Surrogate-model predictions

ML-HSE run on baddeleyite-type HfO2, Mg incorporated on the Hf sublattice paired with an interstitial vanadium atom finished: binding energy (Mg_Hf⁻² + vanadium_i⁰ → (Mg_Hf-vanadium_i)⁻², energy cost of separating the pair) = 0.57 eV